Predictions of a model fitted to DFT (not first-principles results):

Crystal, Space group, Method, me* [m_e]
C6H8B2O4, P-1, ML-r²SCAN+rVV10, 3
KCd2GdBr8, P2/m, ML-r²SCAN+U, 11
Tl2CaO2, I41/a, ML-r²SCAN+rVV10, 0.4
Rb2SeBr2Cl4, I4/m, ML-r²SCAN+rVV10, 0.5